intermetallic Sc2Ir2Ga3Al in Cm by ML-r2SCAN -> resistivity times mean free path along best axis 10 ×10⁻¹⁶ Ω m²
La4ZnSnN2 in P-6m2 by ML-r2SCAN -> resistivity times mean free path along best axis 23 ×10⁻¹⁶ Ω m²
SiAs4Te4 in C2/m by ML-r²SCAN+rVV10 -> resistivity times mean free path along best axis 96 ×10⁻¹⁶ Ω m²
intermetallic LaAgRh2Al in I-4m2 by ML-r2SCAN -> resistivity times mean free path along best axis 15 ×10⁻¹⁶ Ω m²
intermetallic Sr5Pd2 in C2/c by ML-r2SCAN -> resistivity times mean free path along best axis 35 ×10⁻¹⁶ Ω m²
intermetallic La5Ni3Ag8Pt2 in Pmc21 by ML-r2SCAN -> resistivity times mean free path along best axis 18 ×10⁻¹⁶ Ω m²
intermetallic Ba3AlGa2 in C2/c by ML-r2SCAN -> resistivity times mean free path along best axis 28 ×10⁻¹⁶ Ω m²
Co2MgGa3 in P-3m1 by ML-r2SCAN -> resistivity times mean free path along best axis 16 ×10⁻¹⁶ Ω m²
scandium rhodium boride ScRh3B2 in Imma by ML-r2SCAN -> resistivity times mean free path along best axis 8 ×10⁻¹⁶ Ω m²
intermetallic YSc12In3 in P4/mmm by ML-r2SCAN -> resistivity times mean free path along best axis 27 ×10⁻¹⁶ Ω m²
intermetallic ZrZnGa in Pnma by ML-r2SCAN -> resistivity times mean free path along best axis 14 ×10⁻¹⁶ Ω m²
calcium platinum silicide CaPt3Si in P4/nmm by ML-r2SCAN -> resistivity times mean free path along best axis 23 ×10⁻¹⁶ Ω m²
aluminum palladium gallium silicide Al2Pd6GaSi in C2/m by ML-r2SCAN -> resistivity times mean free path along best axis 12 ×10⁻¹⁶ Ω m²
intermetallic Hf6GaBi2 in P-62m by ML-r2SCAN -> resistivity times mean free path along best axis 26 ×10⁻¹⁶ Ω m²
La4In2As3Ir3Pd8 in Pm by ML-r2SCAN -> resistivity times mean free path along best axis 18 ×10⁻¹⁶ Ω m²
Mn3Al5CuAgAu4 in P4/mmm by ML-r2SCAN -> resistivity times mean free path along best axis 11 ×10⁻¹⁶ Ω m²